Surrogate-model predictions

## α-germanium, Zn_Ge–Cr_i
ML-hybrid DFT (HSE06) results
binding energy (positive means attraction) for Zn_Ge[2-] + Cr_i[2+] ⇌ (Zn_Ge–Cr_i)[0]: 1.47 eV

## InGaZnO4 (P2/m), Fe on Ga's site next to Li on Zn's site, an ordered alloy
ML-estimated hybrid DFT (HSE06) results
binding energy (positive means attraction) for neutral defects: 0.29 eV

## 4H-silicon carbide, Al_C–B_Si
surrogate hybrid DFT (HSE06) results
binding energy (positive means attraction) for Al_C[2+] + B_Si[0] ⇌ (Al_C–B_Si)[2+]: 2.45 eV

## 2H-WS2 (P63/mmc), Hf on W's site next to Ti on W's site
ML-predicted hybrid DFT (HSE06) results
binding energy (positive means attraction) for Hf_W[2-] + Ti_W[-] ⇌ (Hf_W–Ti_W)[3-]: -0.87 eV

## ordered Hf0.5Zr0.5O2 (Pc), Cr_i–Fe_i, ordered alloy structure
ML-hybrid DFT (HSE06) results
binding energy (positive means attraction) for Cr_i[+] + Fe_i[+] ⇌ (Cr_i–Fe_i)[2+]: 0.26 eV

## monoclinic hafnia (P21/c), Ba_Hf–Na_i
estimated hybrid DFT (HSE06) results
binding energy (positive means attraction) for Fermi level at the host's own trapped hole's level: -0.24 eV

## CuAu-I ordered InGaAs2 (P-4m2), interstitial H next to interstitial Mn, an ordered alloy
ML-hybrid DFT (HSE06) results
binding energy (positive means attraction) for H_i[+] + Mn_i[0] + e⁻ ⇌ (H_i–Mn_i)[0]: 0.44 eV

## wurtzite GaN (P63mc), C on Ga's site next to Ta on Ga's site
surrogate hybrid DFT (HSE06) results
binding energy (positive means attraction) for EF at midgap: -0.1 eV

## alpha-Al2O3 (R-3c), interstitial Li next to interstitial O
estimated hybrid DFT (HSE06) results
binding energy (positive means attraction) for EF at the VBM: -0.26 eV

## zinc-blende AlAs (F-43m), Ti on Al's site next to interstitial K
ML-hybrid DFT (HSE06) results
binding energy (positive means attraction) for EF at the CBM: 0.66 eV

## zinc-blende gallium(III) arsenide (F-43m), As_Ga–Cl_As
estimated hybrid DFT (HSE06) results
binding energy (positive means attraction) for As_Ga[0] + Cl_As[2+] ⇌ (As_Ga–Cl_As)[2+]: 1.24 eV

## 2H-tungsten diselenide (P63/mmc), C_Se–C_W
estimated hybrid DFT (HSE06) results
binding energy (positive means attraction) for EF at midgap: 0.29 eV

## c-silicon, Ag_Si–Si_i
estimated hybrid DFT (HSE06) results
binding energy (positive means attraction) for Ag_Si[-] + Si_i[0] ⇌ (Ag_Si–Si_i)[-]: 2.84 eV

## wurtzite zinc(II) oxide, Fe_Zn–Ga_O
ML-hybrid DFT (HSE06) results
binding energy (positive means attraction) for EF at midgap: 0.63 eV

## wurtzite aluminum nitride, S_N–Y_Al
ML-predicted hybrid DFT (HSE06) results
binding energy (positive means attraction) for neutral defects: 0.17 eV

## bixbyite indium(III) oxide (Ia-3), Hf_In–S_O
ML-estimated hybrid DFT (HSE06) results
binding energy (positive means attraction) for Hf_In[+] + S_O[0] ⇌ (Hf_In–S_O)[+]: -0.27 eV

## alpha-stannous oxide, Sc_Sn–Va_Sn
ML-estimated hybrid DFT (HSE06) results
binding energy (positive means attraction) for Sc_Sn[+] + Va_Sn[2-] ⇌ (Sc_Sn–Va_Sn)[-]: 0.77 eV

## zinc-blende ZnSe (F-43m), Mo on Zn's site next to interstitial H
surrogate hybrid DFT (HSE06) results
binding energy (positive means attraction) for Mo_Zn[0] + H_i[+] ⇌ (Mo_Zn–H_i)[+]: 0.6 eV

## zinc-blende indium(III) phosphide (F-43m), N_P–Mn_i
ML-predicted hybrid DFT (HSE06) results
binding energy (positive means attraction) for N_P[0] + Mn_i[0] ⇌ (N_P–Mn_i)[0]: 0.32 eV

## α-quartz silicon dioxide, F_O–O_i
ML-predicted hybrid DFT (HSE06) results
binding energy (positive means attraction) for neutral defects: 4.67 eV

## B1 magnesia, Va_O–F_i
estimated hybrid DFT (HSE06) results
binding energy (positive means attraction) for neutral defects: 4.19 eV

## zinc-blende Si0.5Ge0.5 (F-43m), Sn_Si–F_i, ordered alloy structure
ML-hybrid DFT (HSE06) results
binding energy (positive means attraction) for Sn_Si[0] + F_i[+] ⇌ (Sn_Si–F_i)[+]: -0.01 eV

## rutile GeO2 (P42/mnm), P on Ge's site next to Y on Ge's site
ML-estimated hybrid DFT (HSE06) results
binding energy (positive means attraction) for neutral defects: 3.99 eV

## 2H-molybdenum disulphide, Si_Mo–Va_Mo
surrogate hybrid DFT (HSE06) results
binding energy (positive means attraction) for EF at the CBM: -0.17 eV